These calculated values have been blurred a little, so none is exact

Compound, Symmetry, Case, Method, Result
monoclinic hafnium dioxide, "P2₁/c, monoclinic", complex of C on the O site and Nb on the Hf site, approximate HSE06, transition level above valence band (+4/+3) 2.75 eV
silicon carbide (SiC), "F-43m, cubic", "Fe interstitial migration, 3C, q = 0, unpaired electrons: 2", approximate r²SCAN, migration barrier (in all three dimensions) 2.79 eV